According to ML-r²SCAN+rVV10 with HSE06 band edges, F4̄3m GaN(110) covered by Pmn2₁ Cu₂ZnSiS₄(010) has a valence offset (film less substrate) of 0.9 eV.

At the ML-r²SCAN+rVV10 with HSE06 band edges level, F4̄3m AlSb(111)B covered by Fm3̄m CaF₂(111) shows a valence offset (film less substrate) of -6.0 eV.

At the ML-r²SCAN+rVV10 with HSE06 band edges level, P4₂/nmc HfSe₂(001) covered by Pa3̄ PtP₂(100) shows a valence offset (film less substrate) of 0.1 eV.

At the ML-r²SCAN+rVV10 with HSE06 band edges level, I4̄2m Cu₂CdSnS₄(001) covered by I4̄2d CuAlS₂(110) shows a valence offset (film less substrate) of -0.6 eV.